Calculated results with some random noise added

{"compound": "zinc-blende ZnS", "space_group": "F4̄3m, cubic", "system": "nitrogen diffusing interstitially, +1 charge state, unpaired electrons: 2", "method": "approximate r²SCAN", "remark": "If the spin changes on the way, to 0 unpaired electrons, the barrier in r2SCAN could be as low as 1.32 eV; If the spin changes on the way, to 0 unpaired electrons, the barrier in HSE06 could be as low as 1.35 eV; In r2SCAN, in the smaller cell, this record's own spin lies at only 1.59 eV at the highest saddle of the path with 0 unpaired electrons", "migration barrier for 3D diffusion [eV]": 1.59}
{"compound": "GaP", "system": "beryllium diffusing interstitially, +2 charge state", "method": "approximate r²SCAN", "migration barrier for 3D diffusion [eV]": 1.14}
{"compound": "4H-SiC", "space_group": "P6₃mc, hexagonal", "system": "hydrogen diffusing interstitially, +1 charge state", "method": "approximate r²SCAN", "migration energy for two-dimensional diffusion in the (0 0 1) plane [eV]": 0.72}